Machine-learning estimates, not calculations

compound & method & remark & result \\
\hline
V(100)/TiSe2(0001) & surrogate r²SCAN+rVV10 & - & ideal work of separation (W_sep) 2.5 J/m² \\
Pb(111)/tetragonal YSi2(101) & surrogate r²SCAN+rVV10 & - & ideal work of separation (W_sep) 1.3 J/m² \\
Sr3As4(110)/SrS(100) & surrogate r²SCAN+rVV10 & - & ideal work of separation (W_sep) 0.6 J/m² \\
Sn(110)/RbDyO2(0001) & surrogate r²SCAN+rVV10 & this method failed a lab check: work of separation & ideal work of separation (W_sep) 0.4 J/m² \\
Cu3Al(021)/Ac(100) & surrogate r²SCAN+rVV10 & - & ideal work of separation (W_sep) 2.6 J/m² \\
I-42d SiO2(101) on P-3m1 MgAl2C2(0001) & surrogate r²SCAN+rVV10 & - & ideal work of separation (W_sep) 1.4 J/m² \\
Nb3B4(001)/Rb2P3(111) & surrogate r²SCAN+rVV10 & this method failed a lab check: work of separation & ideal work of separation (W_sep) 1.7 J/m² \\
Ge(111)/BaMg2Sb2(0001) & surrogate r²SCAN+rVV10 & - & ideal work of separation (W_sep) 1.1 J/m² \\
P63/mmc Cr2AlC(0001) on Pmmn CuTe(001) & surrogate r²SCAN+rVV10 & - & ideal work of separation (W_sep) 2.3 J/m² \\
SrSn(111)/YB2(10-11) & surrogate r²SCAN+rVV10 & - & ideal work of separation (W_sep) 1.4 J/m² \\
V3Ge(110)/Ca3SiO(100) & surrogate r²SCAN+rVV10 & this method failed a lab check: work of separation & ideal work of separation (W_sep) 2.1 J/m² \\
Zr3Te(110)/SrNbO3(101) & surrogate r²SCAN+rVV10 & - & ideal work of separation (W_sep) 3 J/m² \\
FePd(101)/CdAs2(100) & surrogate r²SCAN+rVV10 & this method failed a lab check: work of separation & ideal work of separation (W_sep) 1.7 J/m² \\
La(001) on Y-ended YB2(0001) (aluminium diboride structure) & surrogate r²SCAN+rVV10 & this method has passed no lab check, and failed one on pairs that react & separation work 1.6 J/m² \\
Nb(100)/SiO2(100) [P4_12_12] & surrogate r²SCAN+rVV10 & this method failed a lab check: work of separation & ideal work of separation (W_sep) 2.8 J/m² \\
Pmn21 AgCu2PS4(010) on Fm-3m GeTe(111) & surrogate r²SCAN+rVV10 & - & ideal work of separation (W_sep) 0.4 J/m² \\